These calculated values have been blurred a little, so none is exact

Task: estimate the approximate hybrid DFT (HSE06) result for the Mg-N pair (Mg_{Zn}–N_{O}) in ZnO (remark: the host may rearrange around Mg_Zn–N_O(+3)).
Answer: (+3/0) defect level above the top of the valence band 0.64 eV

Task: estimate the approximate hybrid DFT (HSE06) result for Hf on Si's site next to a vacancy of O in α-quartz SiO2 (space group P3221).
Answer: (0/-1) defect level above the top of the valence band 6.75 eV

Task: estimate the approximate hybrid DFT (HSE06) result for the C-C pair (C_{O}–C_{O}) in ferroelectric orthorhombic HfO₂ (remark: a level of C_O–C_O may be missing).
Answer: (+1/0) defect level above the top of the valence band 3.04 eV

Task: estimate the approximate hybrid DFT (HSE06) result for Hf on Zr's site next to La on Zr's site in monoclinic ZrO2 (space group P21/c) (remark: the host may rearrange around Hf_Zr–La_Zr(+1)).
Answer: (+2/+1) defect level above the top of the valence band 0.28 eV

Task: estimate the approximate hybrid DFT (HSE06) result for the Mg-Ti pair (Mg_{Si}–Ti_{Si}) in beta-Si₃N₄ (space group P6₃/m).
Answer: (-1/-2) defect level above the top of the valence band 1.5 eV

Q: What does approximate hybrid DFT (HSE06) give for the Li-O pair (Li_{Ga}–O_{N}) in GaN?
A: The (0/-1) defect level above the top of the valence band is 0.72 eV.

Task: estimate the approximate hybrid DFT (HSE06) result for the vacancy-O pair (v_{Ge}–Oᵢ) in Ge.
Answer: (0/-1) defect level above the top of the valence band 0.3 eV

Q: What does approximate hybrid DFT (HSE06) give for the N-vacancy pair (N_{O}–v_{O}) in hexagonal La₂O₃ (space group P3̄m1) (remark: a level of N_O–v_O may be missing)?
A: The (+2/+1) defect level above the top of the valence band is 2.62 eV.